Machine-learning estimates, not calculations

Task: estimate the ML-estimated r2SCAN+rVV10 result for tetragonal Hf$_{5}$Te$_{4}$(110) on body-centered cubic Mo(110).
Answer: W$_{sep}$ 2.54 J m-2

Q: What does ML-estimated r2SCAN+rVV10 give for Fm-3m Ag(100) on P-3m1 HfSe2(0001) (remark: this method failed a lab check: work of separation)?
A: The W$_{sep}$ is 0.78 J m-2.

Q: What does ML-estimated r2SCAN+rVV10 give for scheelite-type CaWO$_{4}$(001) on tetragonal BiOF(001)?
A: The W$_{sep}$ is 0.78 J m-2.

Q: What does ML-estimated r2SCAN+rVV10 give for Pm-3m PrB6(111) on Fm-3m HoTe(100)?
A: The W$_{sep}$ is 1.15 J m-2.

Q: What does ML-estimated r2SCAN+rVV10 give for monoclinic AlNbO$_{4}$(110) on cubic SrSe(100)?
A: The W$_{sep}$ is 0.66 J m-2.

Task: estimate the ML-estimated r2SCAN+rVV10 result for cubic Nb$_{3}$Sn(100) on cubic V$_{3}$Ge(100).
Answer: W$_{sep}$ 3.96 J m-2

Q: What does ML-estimated r2SCAN+rVV10 give for tetragonal CoPt(001) on β-DyH$_{2}$(111)?
A: The W$_{sep}$ is 2.94 J m-2.

Q: What does ML-estimated r2SCAN+rVV10 give for C2/m NbAs2(20-1) on Pnnm RuSb2(101) (remark: this method failed a lab check: work of separation)?
A: The W$_{sep}$ is 1.82 J m-2.